# Surrogate-model predictions for possibly hypothetical materials

Ba2YMoO6 (P-1), neutral Ba vacancy, Ba-rich
functional: ML-r2SCAN+U
formation energy: 5.05 eV